Estimated by a model fitted to DFT

1. Fm-3m Pt(100) on Cmcm NbB(010): ML-predicted r2SCAN+rVV10 work of separation 5.86 J m⁻²
2. orthorhombic NiSi(011) grown on wurtz-stannite Cu2HgSiSe4(010): ML-predicted r2SCAN+rVV10 (remark: this method failed a lab check: work of separation) work of separation 0.93 J m⁻²
3. tetragonal HfO2(101) grown on trigonal La2O2S(0001): ML-predicted r2SCAN+rVV10 work of separation 1.21 J m⁻²
4. hexagonal Dy(10-10) grown on hexagonal TaSi2(10-10): ML-predicted r2SCAN+rVV10 work of separation 3.4 J m⁻²